# Surrogate-model predictions for possibly hypothetical materials (not first-principles results)

With ML-DFT (r2SCAN), we obtain for the (010) surface of La4Sr2N9 (space group C2/m) a CO adsorption energy (r2SCAN) of -1.44 eV. Calculations on the ScCu4In(100) surface (space group F-43m) with ML-DFT (r2SCAN) yield an E_vac − EF of 3.55 eV. Calculations on the (111) surface of LuAgV2Te4 (space group P21/m) (from the bulk band edges) with ML-r2SCAN+rVV10 yield an ionization potential (IP) of 4.58 eV. With ML-DFT (r2SCAN), we obtain for the (01-18) surface of Mg2HfZrN4 (space group R-3m) a surface energy γ of 1.31 J m⁻². With ML-r2SCAN+rVV10, we obtain for AlSiS3 (space group C2) a ΔEf of -0.91 eV per atom. Calculations on Mn4Si3Sb6As5Pd3 (space group C2/m) with ML-DFT (r2SCAN) yield a plasma frequency of 2.26 eV. Calculations on F vacancy in RaSrHCl2F (space group P-1) (in the growth that favours it most) with ML-r2SCAN with HSE06 band edges (remark: further charges may be stable) yield a formation energy with the Fermi level at midgap of -0.32 eV. Calculations on Hg in Ir at 800 K with ML-DFT (r2SCAN) yield an intergranular segregation free energy of -0.96 eV.